Output of a DFT surrogate.

RbCu2VSeS3 (space group Ama2), (110) surface by ML-r2SCAN → E_surf 0.25 J/m^2
Ba8Zr3Ta4O24 (space group R-3m), (0001) surface by ML-r2SCAN → ionization energy 4.92 eV
V (space group Im-3m), dilute Mn solute by ML-r2SCAN → solution energy relative to the elemental solute -0.34 eV
CdS/In0.4375Ga0.5625As0.9375P0.0625 heterojunction grown on InP(110) by ML-HSE06+SOC (remark: this method failed a lab check) → valence-band edge of CdS above that of In0.4375Ga0.5625As0.9375P0.0625 -1.41 eV
face-centered cubic Pd(111)/trirutile MgSb2O6(101) contact by ML-r2SCAN+rVV10 with HSE06 band edges (remark: this method failed a lab check) → φBn 0.67 eV
LaGaAg2 (space group Cmcm) by ML-r2SCAN → predicted band-gap energy 0.00 eV
BeZrN2 (space group P4), at a temperature of 300 K by ML-r2SCAN → isotope-pure lattice thermal conductivity (LTC) 8.7 W/m·K
monoclinic KErW2O8, (0 0 1)-oriented surface, from the bulk band edges by ML-HSE06 (remark: 4f levels left out) → ionization energy 8.57 eV